Properties predicted by machine learning for possibly hypothetical materials.

## Pm-3m KMgF3(100) on Ibam Ba2ZnAs2(010)
ML-r2SCAN+rVV10 results
remark: this method failed a lab check
ideal work of separation: 0.76 J m-2